Estimated by a model fitted to DFT

Calculations on Im-3m Na(100) on I4/m Ta4N5(100) with ML-r2SCAN+rVV10 yield a W_sep of 1.25 J m-2.
Calculations on SiO₂(101) (I-42d) on chalcopyrite CuBS₂(103) with ML-r2SCAN+rVV10 yield a W_sep of 1.99 J m-2.